Machine-learning estimates:

FeB (space group I4$_{1}$/amd, #141), (112) slab by an ML model of the study of adsorption in HSE06+D4 (starting from r²SCAN's structures) → ΔE_H* (HSE06+D4) -0.41 eV
SrMg$_{2}$P$_{2}$ (space group P-3m1, #164), (20-21) slab by ML-r²SCAN+rVV10 → specific surface energy 0.90 J/m2
Ac$_{2}$AlV$_{14}$PoN$_{16}$ (space group R3m, #160) by ML-r²SCAN → predicted E$_{g}$ 0.00 eV
InAs0.125P0.4375Sb0.4375/In0.9375Al0.0625As on InP(001) by ML-HSE06 + SOC (remark: this method failed a lab check) → ΔE$_{v}$ (InAs$_{0.125}$P$_{0.4375}$Sb$_{0.4375}$ relative to In$_{0.9375}$Al$_{0.0625}$As) 0.40 eV
Y$_{3}$CSb (space group P4/mbm, #127), (211) slab by ML-r²SCAN → r²SCAN ΔE$_{ads}$(F) -3.56 eV
LiBaMgInSe$_{4}$ (space group I-4, #82) by ML-r²SCAN → ε$_{∞}$ (r2SCAN) 5.25
Hf$_{5}$Ti$_{10}$Tl$_{6}$O$_{33}$ (space group C2/m, #12), at 300 K by ML-r²SCAN+U → isotopically pure lattice thermal conductivity 1.76 W/(m·K)
a-Al-Zr-Nb-O (cation ratio Al:Zr:Nb = 66:19:15) by ML-r²SCAN+rVV10 (remark: a learned potential made the glass) → Young's modulus 142 GPa
Na$_{2}$Pt$_{3}$Se$_{4}$ (space group Fddd, #70) by ML-HSE → predicted E$_{g}$ 1.62 eV
VO(WO$_{3}$)·Cl$_{2}$O (space group P-1, #2) by ML-r²SCAN+U+rVV10 → effective mass of electrons 2.42 m₀
CoGa on InP(001) by ML-r²SCAN → energy per unit interface area 0.76 J/m2
1L TiS$_{3}$ in contact with AuIn$_{2}$(111) by ML-r²SCAN+rVV10 with HSE06 band edges (remark: this method failed a lab check) → Schottky barrier height for electrons 0.17 eV
MnZrS4 (space group P2/m), (001) surface, from the bulk band edges by ML-r²SCAN+rVV10 → VBM depth below vacuum 6.22 eV
Sn$_{2}$Nb$_{4}$C$_{3}$ (space group R-3m, #166), (11-26) slab by ML-r²SCAN → specific surface energy 1.52 J/m2
Mn10VBi5 (space group I422) by ML-r²SCAN → predicted E$_{g}$ 0.00 eV
Al(001)/antifluorite-type Na$_{2}$O(111) stack by ML-r²SCAN+rVV10 with HSE06 band edges → Schottky barrier height for electrons 2.53 eV